Machine-learning estimates, not calculations

With surrogate HSE06, we obtain for P on Ga's site next to interstitial Li in InGaZnO4 (space group P2/m) (an ordered alloy) a binding energy at E_F = the valence band's top of -0.54 eV.

With estimated HSE06, we obtain for Al on Y's site next to Se on O's site in cubic Y2O3 a pair binding energy at total charge +2 of 1.68 eV.

With surrogate HSE06, we obtain for the 1NN complex of one Y atom in place of a host Si atom with one Na atom in place of a host Si atom in hafnon, HfSiO4 a binding energy with pair and constituents neutral of 1.22 eV.

Calculations on the In_Al-V_N pair in wurtzite AlN (space group P63mc) with ML-predicted HSE06 yield a Fermi-level-dependent binding energy at mid-gap of 0.83 eV.